an ML model of the study of adsorption in HSE06+D4 (starting from r2SCAN+rVV10's structures) predicts that the (0001) surface of Mn3TiCo4Sb2 (space group R-3m) has a ΔE_ads(CO) at the HSE06-D4 level of -2.12 eV.

ML-r²SCAN predicts that a-Al₂O₃ with a CuOs overlayer, interfacial oxygen 7 nm⁻² (remark: a learned potential made the glass) has a W_sep (unrelaxed) of 1.97 J m-2.

ML-r2SCAN+rVV10 predicts that the (112) surface of Li3IrO3 (space group Immm) has a VBM depth below vacuum of 3.66 eV.

ML-GGA-PBEsol gives the (101) surface of ScP2 (space group P21/c) an E_surf of 1.03 J m-2.

ML-HSE predicts that a (112̄0)-oriented surface of GaNd₃Se₇Sn (space group P6₃) (from the bulk band edges) (remark: 4f levels left out) has a VBM depth below vacuum of 4.44 eV.

ML-r²SCAN gives the Ni–Bi exchange defect in Au₄BiCa₁₆Ni₃Pb₂Sr (space group C2/m) (charge: 0) an E_f (close antisite pair) of 0.97 eV.

ML-r²SCAN gives a (201)-oriented surface of NbO₂₈Sb₃Y₁₂ (space group C2/m) an E_surf of 1.08 J m-2.

an ML model of the study of adsorption in HSE06+D4 (starting from r2SCAN's structures) gives a (001)-oriented surface of AlV₁₀Zn₇ (space group C2/m) an E_ads(H) from HSE06+D4 of -0.43 eV.

ML-r2SCAN+U, with HSE06's ε∞ predicts that Co₃CsF₁₈In₂Sn₂V (space group P4̄2m) has a low-frequency dielectric constant of 15.2.

ML-r²SCAN predicts that Ac3Ga3Al2SnO14 (space group P321) has an elastic shear modulus of 54 GPa.

ML-r²SCAN predicts that Ba₂O₁₆PuRuV₄ (space group C2/m) has a low-frequency dielectric constant of 13.6.

ML-r2SCAN with HSE06 band edges gives an Al-for-Si substitution in As₃Be₂PSi₂ (space group C2) (defect formation energy minimized over growth conditions) (remark: further charges may be stable) a defect formation enthalpy with the Fermi energy at midgap of 0.10 eV.